compound  symmetry  system  theory  remark  result
amorphous W oxynitride with 58% N  -  -  ML-r2SCAN+rVV10  a learned potential made the glass  mass density (ρ) 8.58 g/cc
tetragonal Rb3Li3Te2S  I4/mmm, tetragonal  -  ML-r2SCAN+rVV10  -  B0 22.4 GPa
largely disordered Al3Cu/alumina interface  -  -  ML-r2SCAN  a learned potential made the glass  unrelaxed W_sep 1.80 J/m2
bilayer CrAgP2S6  -  -  ML-r2SCAN+rVV10  this method failed a lab check  interfacial work of separation 0.252 J/m2
monoclinic C14H10O8  C2/c, monoclinic  -  ML-HSE06  -  electronic part of the relative permittivity (εel) 2.89
monoclinic zinc metavanadate  C2/m, monoclinic  point defect N_O  ML-r2SCAN with HSE06 band edges  further charges may be stable  donor level (+1/0) above Ev 1.25 eV
orthorhombic Cs2MgSiO4  Pna2_1, orthorhombic  -  ML-r2SCAN  -  hole eff. mass 8.8 m_0
CaZn(CO3)2  R-3  -  ML-r2SCAN  -  electronic part of the relative permittivity (εel) 2.92
Hf3Ir/silica interface  -  -  ML-r2SCAN  a learned potential made the glass; this method failed a lab check  eWF 3.64 eV
non-crystalline Se-Sb-Ga (21 at.% Sb and 6 at.% Ga, balance Se)  -  -  ML-r2SCAN  a learned potential made the glass  low-frequency dielectric constant 19.2
In0.6875Al0.25Ga0.0625As/Al0.4375In0.5625As, strained to InP (001)  -  -  ML-HSE06+SOC  this method failed a lab check  valence-band offset (In0.6875Al0.25Ga0.0625As minus In0.5625Al0.4375As) 0.14 eV
orthorhombic hafnium monosilicide (110) on top of tetragonal zinc germanium phosphide (110)  -  -  ML-r2SCAN+rVV10  this method failed a lab check  separation work 1.81 J/m2
monoclinic Sr3GaSb3  P2_1/c, monoclinic  -  ML-r2SCAN  without LO-TO splitting  highest phonon wavenumber at q = 0 (without LO–TO splitting) 201 cm⁻¹
Au2GeAl  Fm-3m  (111) surface  an ML model of the study of adsorption in HSE06 (starting from r2SCAN's structures)  -  energy of adsorption of HCOO from the Heyd–Scuseria–Ernzerhof (HSE06) functional -1.60 eV
Ag0.5K0.5NbO3/YLuO3, strained to LaInO3 (001)  -  -  an ML model of a dielectric-dependent hybrid+SOC  this method failed a lab check  conduction-band offset (YLuO3 minus K0.5Ag0.5NbO3) 3.64 eV
trigonal TlKFrF6  P3m1, trigonal  -  ML-r2SCAN  -  effective mass of electrons 10.8 m_0